{"formula": "SrSiO3(10-1)/LaOF(001) stack", "xc": "ML-r2SCAN+rVV10", "remark": "this method failed a lab check", "ideal work of separation [J/m²]": 1.07}
{"formula": "BL TaFeTe3", "xc": "ML-r2SCAN+rVV10", "remark": "this method failed a lab check", "W_sep [J/m²]": 0.334}
{"formula": "Co5La2Te", "sg": "Cm, monoclinic", "xc": "ML-r2SCAN+rVV10", "plasma frequency [eV]": 1.66}
{"formula": "CaCdHSb", "sg": "P3m1, trigonal", "case": "(01-11) slab", "xc": "ML-r2SCAN+rVV10", "valence band maximum below the vacuum level [eV]": 4.30}
{"formula": "Al2O3(01−12) (corundum structure)/Cd(0001) interface", "xc": "ML-r2SCAN+rVV10 with HSE06 band edges", "Ec − EF at the interface [eV]": 3.72}
{"formula": "B2O3", "sg": "Cmc21, orthorhombic", "case": "boron-site beryllium (Be_B)", "xc": "ML-r2SCAN with HSE06 band edges", "remark": "further charges may be stable", "(−/0) charge transition level above the VBM [eV]": 2.18}
{"formula": "interface of In0.1875Al0.8125As0.375Sb0.625 with Ga0.1875In0.8125As grown on In0.277Al0.723As(110)", "xc": "ML-HSE06 + SOC", "remark": "this method failed a lab check", "CBO (In0.8125Ga0.1875As − In0.1875Al0.8125As0.375Sb0.625) [eV]": -0.61}
{"formula": "H33C20N9O10", "sg": "R3m, rhombohedral", "xc": "ML-r2SCAN+rVV10", "remark": "without LO-TO splitting", "top zone-centre optical mode [1/cm]": 3371}